Learned estimates of DFT results for possibly hypothetical materials.

We ran ML-r²SCAN on FeNbHf2 (P4/mmm) and found that its plasma frequency is 4.7 eV.
We ran ML-r²SCAN on La3S4 (I-43d) and found that its ħω_p (r²SCAN) is 2.1 eV.
When Sc2Hf3Ca5B3N12 (P2/m) is calculated with ML-r²SCAN, the plasma frequency is 2.3 eV.
We ran ML-r²SCAN on W5Cu5B2 (F-43m) and found that its plasma frequency is 2.6 eV.
We ran ML-r²SCAN on MoWN2 (P-6m2) and found that its ħω_p (r²SCAN) is 5.8 eV.
We ran ML-r²SCAN on NiGa5 (Cm) and found that its plasma frequency is 5.7 eV.
When GaFe8Zr3 (R3m) is calculated with ML-r²SCAN, the plasma frequency is 2.5 eV.
When PtLa2As2 (P4/mbm) is calculated with ML-r²SCAN, the plasma frequency is 1.8 eV.